Task: estimate the ML-r2SCAN+rVV10 with HSE06 band edges result for AgMg(110) in contact with Li₃PO₄(110).
Answer: n-type barrier height 3.7 eV

Task: estimate the ML-r2SCAN+rVV10 with HSE06 band edges result for V(110) on GaN(10−10) (wurtzite structure).
Answer: n-type barrier height 1.0 eV

Q: What does ML-r2SCAN+rVV10 with HSE06 band edges give for Ru(0001) in contact with Zr-terminated CaZrO₃(010)?
A: The n-type barrier height is 2.4 eV.

Task: estimate the ML-r2SCAN+rVV10 with HSE06 band edges result for Ag(111) in contact with NaCl(001).
Answer: n-type barrier height 2.9 eV